Estimates, from a fitted model

# ML-estimated forbidden gap [eV]; ML-estimated formation enthalpy [eV/atom]; ML-estimated bulk modulus K [gigapascals]; ML-estimated Debye θ [K]; ML-estimated total thermal conductivity [W/(m K)]
K2DyGaS4 | 3.3 -1.67 34 245 1.58
CdSb2 | 0.58 -0.03 34 175 2.11
Na0.1K0.9Ag2PS4 | 2.9 -0.59 42 222 0.485
CuFe0.9Mn0.1O2 | 1.3 -1.35 150 417 5.6
CoTi2(ON)2 (C2/m) | 1.2 -1.94 190 582 4.25
Ba3Nb5.92Sb0.08Si4O26 | 3.7 -3.07 90 468 2.36
RbK2PrBr6 | 4.9 -2.12 13 135 0.58
Mg0.94Mn0.06GeN2 | 3.5 -0.76 160 649 21.1